an ML model of a learned potential predicts that non-crystalline Se₀.₆₆As₀.₂₂Te₀.₁₂ has a density ρ of 4.44 g/cm3.

ML-r2SCAN+rVV10 predicts that CuScSe₂ [Pnnm, No. 58] has a directionally averaged lattice thermal conductivity κ_l at 300 K for a monoisotopic composition (Peierls–Boltzmann equation, r2SCAN) of 1.94 W/m·K.

ML-r2SCAN with HSE06 band edges predicts that interstitial Fe in MoLa₂O₆ [I4₁/acd, No. 142] (in the growth that favours it most) (remark: further charges may be stable) has an E_form (E_F at midgap) of 1.10 eV.

ML-HSE06 on a learned potential's paths gives Hg migration by the interstitial mechanism in HgAl4As4Se [R3m] (charge: 2, path: the easiest) a migration barrier E_m of 0.45 eV.

ML-HSE06 gives Ca2La2O5 [P-1] an ε_∞ of 3.70.

ML-HSE06 + SOC gives the InGaAs (31.25% In)/Si interface on Si(001) (remark: this method failed a lab check) a valence-band edge of the first layer above that of the second layer of 0.66 eV.

ML-r2SCAN predicts that the a-Al₂O₃–crystalline LaRe interface, with 2 interfacial O atoms per nm² (remark: a learned potential made the glass; this method failed a lab check) has an effective metal work function of 3.06 eV.

ML-r2SCAN gives BeFe₃B₂W [Imma, No. 74] a Drude plasma energy ħΩ_p of 2.79 eV.